{"formula": "InS", "sg": "C2/m", "xc": "ML-HSE06 with spin-orbit coupling where it matters, averaged at 300 K, over all directions", "mean hole mass in HSE06 [mₑ]": 0.50}
{"formula": "melt-quenched amorphous Al18Se14Te68", "xc": "ML-r2SCAN+rVV10", "remark": "a learned potential made the glass", "formation energy [eV/atom]": -0.18}